Estimates for ideal, clean interfaces

Fd-3m YNi2(110) grown on Fm-3m LaP(100) / ML-r2SCAN+rVV10 (remark: this method failed a lab check: work of separation) / work of separation W_sep: 2.2 J/m^2
P6322 Ni3N(11-21) grown on I4/m Nb21S8(110) / ML-r2SCAN+rVV10 / work of separation W_sep: 4.5 J/m^2
R-3c Al2O3(01-12) on P2/c ZnWO4(010) / ML-r2SCAN+rVV10 / work of separation W_sep: 1.7 J/m^2
P63/mmc Pt2Si3(0001) grown on Pnma ZrGe(001) / ML-r2SCAN+rVV10 / work of separation W_sep: 2.5 J/m^2
Fm-3m MgS(100) on P42/nmc ZrO2(001) / ML-r2SCAN+rVV10 / work of separation W_sep: 1.6 J/m^2
Pm-3m Ni3Ge(100) grown on Pm-3n V3Sb(110) / ML-r2SCAN+rVV10 / work of separation W_sep: 5.7 J/m^2
Pm-3m Sr3SnO(110) grown on P42/mmc PtS(101) / ML-r2SCAN+rVV10 (remark: this method failed a lab check: work of separation) / work of separation W_sep: 1.7 J/m^2
I4/mmm VNi3(101) grown on P4/mbm YB4(100) / ML-r2SCAN+rVV10 / work of separation W_sep: 3.7 J/m^2
Pm-3m YAg(110) grown on P-3m1 PtTe2(0001) / ML-r2SCAN+rVV10 / work of separation W_sep: 1.8 J/m^2
Fm-3m ZrN(100) grown on Pm-3m TiIr3(110) / ML-r2SCAN+rVV10 / work of separation W_sep: 3.4 J/m^2
P-3m1 Ag2F(01-11) grown on F-43m YPtSb(110) / ML-r2SCAN+rVV10 (remark: this method failed a lab check: work of separation) / work of separation W_sep: 2.5 J/m^2
Pm-3m YbHg(111) grown on R-3m PdCoO2(0001) / ML-r2SCAN+rVV10 / work of separation W_sep: 4 J/m^2
P63/mmc Ti2AlN(0001) grown on Fm-3m VH2(111) / ML-r2SCAN+rVV10 / work of separation W_sep: 4.6 J/m^2
P-6m2 TaN(10-11) grown on P-3m1 MgBe2N2(0001) / ML-r2SCAN+rVV10 (remark: this method failed a lab check: work of separation) / work of separation W_sep: 1.9 J/m^2
Ia-3 Dy2O3(110) grown on I-42d CuBS2(101) / ML-r2SCAN+rVV10 / work of separation W_sep: 1.3 J/m^2
Cmcm YGe(001) grown on Fd-3m YPt2(110) / ML-r2SCAN+rVV10 / work of separation W_sep: 2.7 J/m^2